Note: every value here is a machine-learned estimate of the named method's result; none was calculated or measured. Some random noise has been added.

For the binding energy Eb (positive means attraction) for neutral pair from neutral constituents for a defect pair of a Pd interstitial defect and a Ti-for-Zn substitution in zinc-blende ZnSe (F-43m), the ML-HSE value is 1.59 eV.
Within the ML-HSE approximation, the trap binding energy (last interstitial only, all species neutral, positive if trapped) for α-Ge containing an interstitial fluorine atom attached to the In3V cluster takes the value 2.0 eV.
As for the defect in diamond cubic Si (Fd-3m) made by adding interstitial boron to a vacancy decorated with two P on adjacent substitutional sites (remark: all defects neutral), the interstitial trapping energy with ML-HSE comes out at 5.7 eV.
Note on the W-O pair (W_i–O_P) in zincblende GaP: E_bind (energy cost of separating the pair) for neutral defects with ML-HSE is 1.2 eV.
The binding energy (positive if they attract) (between neutral defects) obtained with ML-HSE for a pair made of a vacancy on the arsenic sublattice and gold at an interstitial site in zinc blende GaAs (F-43m) is 4.04 eV.
This section concerns Sn(100) on W-terminated W2B(001) with hydrogen at a dose of 1.4e15 cm^-2 between them (remark: not checked against measurements), whose relaxed interfacial work of separation in ML-r²SCAN is 0.7 J m⁻².
Our ML-HSE estimate of the binding energy of the complex (isolated defects minus complex) for neutral defects for Sr on Si's site next to Ti on Si's site in diamond cubic Si (Fd-3m) is 2.7 eV.
With ML-HSE, the binding energy (positive if they attract) (between neutral defects) for a vacancy of Si next to Ag on N's site in Si2N2O (Cmc21) is about 6.93 eV.
